Learned estimates of DFT results for materials that may not exist:

Calculations on Mn3Nb6O11 (space group P-3m1, no. 164) (evaluated at temperature T = 300 K) with ML-r²SCAN yield a phonon thermal conductivity of the isotopically pure crystal of 13 W/mK.

Calculations on Ba3Cu3As6S14O7 (space group P-1) (at 300 K) with ML-r²SCAN yield a phonon thermal conductivity of the isotopically pure crystal of 0.7 W/mK.

Calculations on Ra5SrTe6 (space group C2/m) (at 300 K) with ML-r2SCAN+rVV10 yield a phonon thermal conductivity of the isotopically pure crystal of 4 W/mK.

With ML-r²SCAN, we obtain for Sc2GaO4 (space group P21/c, no. 14) (evaluated at temperature T = 300 K) a phonon thermal conductivity of the isotopically pure crystal of 4 W/mK.

Calculations on C20H16N4O4 (space group Cmmm, no. 65) (evaluated at temperature T = 300 K) with ML-r²SCAN yield a phonon thermal conductivity of the isotopically pure crystal of 3.1 W/mK.

With ML-r2SCAN+rVV10, we obtain for Mo3W6Se6S11 (space group I-4, no. 82) a lattice contribution to the thermal conductivity at 300 K (directional average, single isotope per element, r2SCAN + BTE) of 42 W/mK.

With ML-r2SCAN+U, we obtain for NaNiO2 (space group C2/m, no. 12) (evaluated at temperature T = 300 K) a phonon thermal conductivity of the isotopically pure crystal of 19 W/mK.

With ML-r²SCAN, we obtain for Li5TaSe5 (space group C2/m, no. 12) a lattice contribution to the thermal conductivity at 300 K (directional average, single isotope per element, r2SCAN + BTE) of 1.8 W/mK.